ML estimates for known or invented materials (not simulated directly)

orthorhombic Sc₄Au [No. 43] by ML-DFT (r2SCAN) → unscreened plasma energy (minimum over polarisation directions) 1.49 eV
AuTaIr2 [Pmmm] by ML-DFT (r2SCAN) → unscreened plasma energy (minimum over polarisation directions) 3.75 eV
hexagonal BiIr₂Te₂ [No. 194] by ML-r2SCAN+rVV10 → unscreened plasma energy (minimum over polarisation directions) 3.05 eV
hexagonal LaSc₅Al₃ [No. 193] by ML-DFT (r2SCAN) → unscreened plasma energy (minimum over polarisation directions) 1.95 eV